Machine-learning estimates, not calculations

| formula | space group | case | method | result |
|---|---|---|---|---|
| α-Al<sub>2</sub>O<sub>3</sub> | - | (H<sub>i</sub> + Li<sub>Al</sub>) complex | ML-predicted HSE | binding energy of the complex (Fermi energy at mid-gap, positive if bound) 1.7 eV |
| bixbyite In<sub>2</sub>O<sub>3</sub> | Ia-3 | (Y<sub>In</sub> + In<sub>O</sub>) complex | ML-estimated HSE | binding energy of the complex ((In<sub>O</sub>-Y<sub>In</sub>) (q = +3) formed from In<sub>O</sub> (q = +3) + Y<sub>In</sub> (q = 0), positive if bound) 0.35 eV |
| monoclinic HfO<sub>2</sub> | - | (O<sub>i</sub> + Cu<sub>i</sub>) complex | ML-HSE | binding energy of the complex (Fermi energy at mid-gap, positive if bound) 1.04 eV |
| GaP | - | (Sn<sub>Ga</sub> + C<sub>P</sub>) complex | estimated HSE | binding energy of the complex (neutral defects, positive if bound) 2.83 eV |
| 4H-SiC | - | (Cr<sub>i</sub> + C<sub>Si</sub>) complex | ML-estimated HSE | binding energy of the complex ((C<sub>Si</sub>-Cr<sub>i</sub>) (q = +1) formed from C<sub>Si</sub> (q = 0) + Cr<sub>i</sub> (q = +1), positive if bound) 1.6 eV |
| Si | - | (In<sub>Si</sub> + Br<sub>Si</sub>) complex | estimated HSE | binding energy of the complex ((Br<sub>Si</sub>-In<sub>Si</sub>) (q = 0) formed from Br<sub>Si</sub> (q = +1) + In<sub>Si</sub> (q = -1), positive if bound) 1.38 eV |
| CuAu-type InGaAs<sub>2</sub> | - | pair made of interstitial vanadium and interstitial Fe, modeled as an ordered alloy | ML-estimated HSE | binding energy of the complex (Fermi energy at the conduction band edge, positive if bound) 0.43 eV |
| GaAs | - | (Co<sub>i</sub> + Ni<sub>Ga</sub>) complex | ML-predicted HSE | binding energy of the complex ((Ni<sub>Ga</sub>-Co<sub>i</sub>) (q = 0) formed from Ni<sub>Ga</sub> (q = -1) + Co<sub>i</sub> (q = +1), positive if bound) 0.47 eV |